Learned estimates of DFT results for real and hypothetical materials.

crystal & space group & theory & phonon-limited resistivity at 300 K [μΩ cm] \\
\hline
Hf1 La3 Sn2 Zr2 & P4 & ML-r2SCAN & 113 \\
Bi7 Ca8 N8 Pb1 & C2/c & ML-PBEsol & 44.6 \\
ScIrAg2 & Fm-3m & ML-r2SCAN & 11.9 \\
B9 Np2 Ta3 & P$\bar{3}$m1 & ML-PBEsol & 23.8 \\
B1 Ce1 Ni4 & P6/mmm & ML-r2SCAN & 31.0 \\
Cr2 Ge1 Ni9 & P4/mmm & ML-PBEsol & 36.3 \\
Bi1 La1 Ti1 & P4/nmm & ML-r2SCAN & 81 \\
Hf1 Ir2 Pd2 Si2 Zr2 & P3m1 & ML-r2SCAN & 80 \\